Summary
Na2Fe2ClO6
ML-estimated Young modulus: 64 gigapascals

The ML-estimated elastic modulus of Er0.667Yb0.667Lu0.667Si1.9Ti0.1O7 at room temperature is 150 gigapascals.

Students should remember that SmTl2N2 has an ML-estimated elastic modulus E of 63 GPa.

Near room temperature, the ML-estimated Young's modulus of Al3.57Pt0.43 is 166 GPa.